{"compound": "PdGaP", "space_group": "P21/c", "method": "ML-r²SCAN", "Drude plasma energy ħΩ_p [eV]": 3.39}
{"compound": "Cu3 Ir2 Rh1 Sn1 Zn2", "space_group": "Amm2, no. 38", "method": "ML-r²SCAN", "Drude plasma energy ħΩ_p [eV]": 4.26}
{"compound": "Hf3 Y2", "space_group": "I4/mmm, no. 139", "method": "ML-r²SCAN", "Drude plasma energy ħΩ_p [eV]": 3.09}
{"compound": "C1 In1 Nb3", "space_group": "Pm-3m, no. 221", "method": "ML-r²SCAN", "Drude plasma energy ħΩ_p [eV]": 3.50}
{"compound": "ordered Zr2Sn0.5Ge0.5", "space_group": "P4/mcc, no. 124", "method": "ML-r²SCAN", "Drude plasma energy ħΩ_p [eV]": 3.19}
{"compound": "Hf6 Mn1 P2", "space_group": "R-3m, no. 166", "method": "ML-r²SCAN", "Drude plasma energy ħΩ_p [eV]": 2.39}
{"compound": "Ni5AgIn2", "space_group": "Cmmm", "method": "ML-r2SCAN, from the Fermi surface", "average plasma frequency [eV]": 3.68}
{"compound": "Ba6 Cu1 Ni1", "space_group": "P-31c, no. 163", "method": "ML-r²SCAN", "Drude plasma energy ħΩ_p [eV]": 1.56}
{"compound": "Ag2 In1 Ir4 La1 Si2", "space_group": "P3, no. 143", "method": "ML-r²SCAN", "Drude plasma energy ħΩ_p [eV]": 2.92}
{"compound": "Ag1 In3 Pd4 Sr2", "space_group": "C2, no. 5", "method": "ML-r²SCAN", "Drude plasma energy ħΩ_p [eV]": 4.34}
{"compound": "Fe1 Mn2 Ru1", "space_group": "F-43m, no. 216", "method": "ML-r²SCAN", "Drude plasma energy ħΩ_p [eV]": 3.26}
{"compound": "Au3 Zn1", "space_group": "I4/mcm, no. 140", "method": "ML-r²SCAN", "Drude plasma energy ħΩ_p [eV]": 6.34}
{"compound": "Al2 N1 Ni1 Ta3", "space_group": "Fd-3m, no. 227", "method": "ML-r²SCAN", "Drude plasma energy ħΩ_p [eV]": 2.03}
{"compound": "Ga2 K1 La1 Si2", "space_group": "P6_3/mmc, no. 194", "method": "ML-r²SCAN", "Drude plasma energy ħΩ_p [eV]": 3.23}
{"compound": "Ga3 Sc8 Si3 Zr2", "space_group": "P3m1, no. 156", "method": "ML-r²SCAN", "Drude plasma energy ħΩ_p [eV]": 1.60}
{"compound": "SbAsPd10", "space_group": "Cmmm", "method": "ML-r2SCAN, from the Fermi surface", "average plasma frequency [eV]": 3.81}